Estimates for ideal, clean interfaces

a TiGe2(111)/FeRh(100) junction was studied in ML-predicted r2SCAN+rVV10, where its work of separation (WoS) equals 3.04 J m⁻². a hexagonal Co(0001)/Na2O(111) junction was studied in ML-predicted r2SCAN+rVV10 (remark: this method failed a lab check: work of separation), where its work of separation (WoS) equals 0.62 J m⁻². R-3m PtTe(0001) on P-6c2 BaTiSi3O9(0001) was studied in ML-predicted r2SCAN+rVV10 (remark: this method failed a lab check: work of separation), where its work of separation (WoS) equals 0.41 J m⁻². Within ML-predicted r2SCAN+rVV10, a NdTe(100)/CaPtO3(011) junction (remark: this method failed a lab check: work of separation) is found to have a work of separation (WoS) of 2.62 J m⁻². a Nb(100)/TiAlN2(001) [rock salt (100)] junction was studied in ML-predicted r2SCAN+rVV10, where its work of separation (WoS) equals 3.29 J m⁻². a WSi2(110)/AgScSe2(0001) junction was studied in ML-predicted r2SCAN+rVV10 (remark: this method failed a lab check: work of separation), where its work of separation (WoS) equals 1.41 J m⁻². a NbSb2(10-1)/LaSF(001) junction was studied in ML-predicted r2SCAN+rVV10 (remark: this method failed a lab check: work of separation), where its work of separation (WoS) equals 0.35 J m⁻². a Ba2ZnN2(001)/NaF(100) junction was studied in ML-predicted r2SCAN+rVV10, where its work of separation (WoS) equals 0.36 J m⁻². Within ML-predicted r2SCAN+rVV10, a Cr3C2(101)/CsF(100) junction (remark: this method failed a lab check: work of separation) is found to have a work of separation (WoS) of 0.66 J m⁻². Within ML-predicted r2SCAN+rVV10, a HfSi2(001)/Nb(110) junction is found to have a work of separation (WoS) of 3.82 J m⁻². Within ML-predicted r2SCAN+rVV10, a Zr5Si3(0001)/cubic ZnS(111)A junction (remark: this method failed a lab check: work of separation) is found to have a work of separation (WoS) of 2.18 J m⁻². an Os(0001)/ScGe(010) junction was studied in ML-predicted r2SCAN+rVV10, where its work of separation (WoS) equals 3.35 J m⁻². a MgO(100)/KYS2(10-14) junction was studied in ML-predicted r2SCAN+rVV10, where its work of separation (WoS) equals 0.43 J m⁻². Within ML-predicted r2SCAN+rVV10, an YPt3(110)/ScB2(11-20) junction is found to have a work of separation (WoS) of 4.92 J m⁻². a SrAg5(11-21)/PrMg2(111) junction was studied in ML-predicted r2SCAN+rVV10, where its work of separation (WoS) equals 1.79 J m⁻². Fm-3m Ir(100) on Fm-3m PbF2(110) was studied in ML-predicted r2SCAN+rVV10 (remark: this method failed a lab check: work of separation), where its work of separation (WoS) equals 0.78 J m⁻².